Surrogate-model predictions

According to ML-estimated r2SCAN+rVV10, Pr2O2Te(101) (I4/mmm) on a KH(100) (Fm-3m) substrate has an interfacial work of separation of 0.6 J/m2.